Output of a DFT surrogate for materials that may not exist (not calculations):

| formula | space group | method | plasmonic figure of merit −ε′/ε″ at 633 nm |
|---|---|---|---|
| RuCo4 | I4/m | ML-r2SCAN | 0.17 |
| ScCa4Si2 | Cmmm | ML-r2SCAN | 0.04 |
| Mg5TiAl2Cu4Ag | P4/mmm | ML-r2SCAN | 0.49 |
| Cu<sub>2</sub>Mg<sub>2</sub>Si | R-3m, No. 166 | ML-r2SCAN | 0.23 |
| RhPt<sub>2</sub>Ca<sub>2</sub> | Fdd2, No. 43 | ML-r2SCAN | 0.10 |
| Ca4In3 | Imma | ML-r2SCAN | 0.54 |
| Pd<sub>7</sub>Ag<sub>24</sub>NiCu<sub>4</sub> | P-31m, No. 162 | ML-r2SCAN | 0.97 |
| ordered Sr<sub>0.5</sub>Ca<sub>0.5</sub>Co<sub>2</sub> | F-43m, No. 216 | ML-r2SCAN | 0.52 |
| ZnMo<sub>4</sub>Mn<sub>5</sub> | P4/mmm, No. 123 | ML-r2SCAN | 0.02 |
| MgCu<sub>4</sub>La<sub>2</sub>Ge<sub>3</sub> | R3, No. 146 | ML-r2SCAN | 0.01 |
| Bi<sub>3</sub>Ni<sub>2</sub>LaSr | P-3m1, No. 164 | ML-r2SCAN | 0.04 |
| Pt<sub>2</sub>La<sub>3</sub>P<sub>4</sub> | C2/m, No. 12 | ML-r2SCAN | 0.01 |
| Au<sub>2</sub>AgCu | P4/mmm, No. 123 | ML-r2SCAN | 2.72 |
| IrU<sub>2</sub>C<sub>2</sub> | I4/mmm, No. 139 | ML-r2SCAN | 0.01 |
| ZnOs<sub>2</sub> | I4/mmm, No. 139 | ML-r2SCAN | 0.01 |
| Mn<sub>3</sub>IrZr<sub>4</sub> | R-3m, No. 166 | ML-r2SCAN | 0.17 |
| RhLaGe | I4<sub>1</sub>md, No. 109 | ML-r2SCAN+rVV10 | 0.06 |
| InZn<sub>6</sub>Cu<sub>2</sub> | Pnma, No. 62 | ML-r2SCAN | 0.96 |
| FeAgMnRh | F-43m, No. 216 | ML-r2SCAN | 0.13 |
| AlPt2Cu | Cmcm | ML-r2SCAN | 0.27 |
| Zn<sub>8</sub>Pt<sub>4</sub>Er | Pmm2, No. 25 | ML-r2SCAN | 0.76 |
| CuNi<sub>5</sub>Ti<sub>4</sub> | P4/mmm, No. 123 | ML-r2SCAN | 0.00 |
| ZnCu<sub>4</sub>Sc | F-43m, No. 216 | ML-r2SCAN | 0.56 |
| Pt<sub>2</sub>PdSe<sub>4</sub> | Fd-3m, No. 227 | ML-r2SCAN | 0.08 |
| Ca<sub>10</sub>Mn<sub>2</sub>Ni<sub>12</sub>As<sub>15</sub>Rh<sub>11</sub> | P-4m2, No. 115 | ML-r2SCAN | 0.13 |
| In<sub>3</sub>Pd<sub>4</sub>Co | P4/mmm, No. 123 | ML-r2SCAN | 0.55 |
| Zn<sub>2</sub>Pt<sub>3</sub>Ba<sub>2</sub> | C2/m, No. 12 | ML-r2SCAN | 0.10 |
| Mo<sub>3</sub>Ca<sub>2</sub>Si<sub>2</sub> | C2/m, No. 12 | ML-r2SCAN | 0.00 |
| GaZn<sub>3</sub>Sr<sub>3</sub> | C2/m, No. 12 | ML-r2SCAN | 0.58 |
| Ir<sub>6</sub>Sn<sub>3</sub>Ga<sub>14</sub>In<sub>7</sub> | P2/m, No. 10 | ML-r2SCAN | 0.10 |
| ScGaMgSr | Amm2, No. 38 | ML-r2SCAN | 0.20 |
| Zn<sub>2</sub>Au<sub>4</sub>MgBa | R-3m, No. 166 | ML-r2SCAN | 0.93 |